These calculated values have been blurred a little, so none is exact.

Applied to Se in place of Si at the interface of GaP on Si(001) (0.84×10¹⁴ per cm²), approximate r2SCAN gives the energy of segregation from the silicon interior to the interface as -0.15 eV.
Using approximate r²SCAN with HSE06 band edges, we find that the barrier height Φ$_{Bp}$ for Pd$_3$Sn on Ge(111) (remark: this method failed its lab check) is about -0.28 eV.
Going by approximate r²SCAN+rVV10 with HSE06 band edges, the valence-band offset (PtO$_2$ minus CuBSe$_2$) for the Pnnm PtO$_2$(010)/I-42d CuBSe$_2$(101) heterojunction should be -0.55 eV.
For the metastable E(+/0) - E$_{VBM}$ of O-site N in bixbyite In$_2$O$_3$ (No. 206), approximate HSE06 yields 1.8 eV.
Based on approximate r²SCAN+rVV10, the W$_{ad}$ (unrelaxed) for monolayer MoSe2 on Rh(111) is estimated at about 1.14 J m-2.
The approximate r²SCAN with HSE06 band edges functional places the barrier height Φ$_{Bp}$ for ZrMo$_2$ on ZnO(000-1) (remark: this method failed its lab check) at about 2.04 eV.
In approximate r2SCAN, the free energy of grain boundary segregation associated with the K impurity in Co at T = 400 K is -2.5 eV.
With exchange and correlation described by approximate HSE06, the binding energy E$_b$ (neutral pair from neutral constituents, > 0 is attractive) for the F-Y pair ($\mathrm{F_{O}}$–$\mathrm{Y_{Ge}}$) in alpha-quartz GeO$_2$ (No. 152) (remark: Y_Ge can rearrange into a lower defect) is 4.89 eV.
Entry for As_Si at the a-Ti$_{0.50}$Si$_{0.50}$/Si interface (wide sample 1, layer 2, site 7, nearest neighbors: 2 Ti, 4 Si): approximate HSE06 (VASP, unrelaxed, spin: True) ΔΦ$_{Bn}$ = about -0.16 eV.
Approximate r2SCAN puts the formation energy of a vacancy for Ag-vacancy-assisted migration of Ag-site vanadium in fcc Ag (No. 225) at about 0.6 eV.
Question: For N on O's site next to a vacancy of Sc in cubic Sc2O3 (Ia-3), what is the E(2+/+) - E$_{VBM}$ in approximate PBE0? Answer: about 2.55 eV.
Modelling a C2/m CuAl(001)/Pca2$_1$ CoAsS(010) stack (remark: this method failed a lab check: work of separation) with approximate r²SCAN+rVV10, one finds that the ideal work of separation is 1.59 J m-2.
